Approximate values: calculated results with some random noise added.

The approximate r2SCAN+rVV10 with HSE06 band edges electron barrier from the lower sheet into the upper for a MgCl2/WSi2N4 van der Waals heterostructure is 1.47 eV.
We report the approximate HSE06 migration barrier (in all three dimensions) for germanium interstitial migration in bixbyite diindium trioxide (Ia-3, no. 206, q = +4) (remark: r2SCAN's barrier changed by -0.67 eV from the smaller supercell to the larger, so it may not be converged in the cell's size) as 0.96 eV.
We report the approximate r2SCAN+rVV10 with HSE06 band edges hole barrier for bixbyite Lu2O3(100) contacted by body-centered cubic Mo(100) (remark: this method failed a lab check: a barrier's change between two metals on one substrate) as 4.88 eV.
Note on tantalum containing dissolved selenium at 600 kelvin: segregation energy at the deepest site with approximate r²SCAN is -2.85 eV.
Approximate r2SCAN with hybrid band edges electron barrier for the a-La0.5Ti0.5O1.07N0.46/GaN insulator-semiconductor interface (remark: a learned potential made the glass; this method failed a lab check: barrier for electrons): 0.08 eV.
Approximate r2SCAN+rVV10 with HSE06 band edges | Pnma Sb2Se3(100) on P-4m2 Ga2AsP(100) [zincblende (110)] | valence offset (film less substrate) | -1.1 eV
In approximate HSE06, the segregation energy (from the interior of Al0.5Ga0.5As) associated with S in place of As at the interface of Al0.5Ga0.5As on GaAs(001) (1.56×10¹⁴ per cm²) is 0.09 eV.
Here the electron barrier from the lower sheet into the upper for a MgPSe3/GaTe van der Waals heterostructure is given by approximate r2SCAN+rVV10 with HSE06 band edges as about 0.38 eV.
Approximate HSE06 puts the metastable transition level below conduction band (+1/0) for a zirconium–hydrogen defect pair (Zr(Hf)–H(i)) in monoclinic hafnium(IV) oxide (P2_1/c, no. 14) at -0.1 eV.
Going by approximate r²SCAN, the migration barrier (along [0 1 0]) for antimony interstitial migration in rutile germanium(IV) oxide (P4_2/mnm, no. 136, q = +5) should be 2.32 eV.
